Ru9TiSc21Se7O7 [Cc] by ML-r2SCAN+rVV10 => predicted Eg 0.00 eV
RuNiSi2 [P21] by ML-DFT-PBEsol => predicted Eg 0.00 eV
GaSnTe [R-3m] by ML-r2SCAN+D4 => predicted Eg 0.00 eV
Y5Sb4Se [R-3m] by ML-r2SCAN+rVV10 => predicted Eg 0.00 eV